RbSc3AlInTe8 in P21/m, No. 11 by ML-r2SCAN -> electronic part of the relative permittivity (εel) 7.67